Machine-learning estimates, not calculations

Crystal; Symmetry; Case; Theory; Remark; Result
baddeleyite-type HfO2; -; nearest-neighbor pair of tin in place of one hafnium atom and lithium substituting for hafnium; surrogate HSE06; shallow levels aren't counted; -1/-3 level relative to the VBM 1.8 eV
beta-Ga2O3; C2/m; interstitial K next to interstitial vanadium (V, which isn't a vacancy); estimated HSE06; -; binding energy (positive if they attract) (between neutral defects) 0.23 eV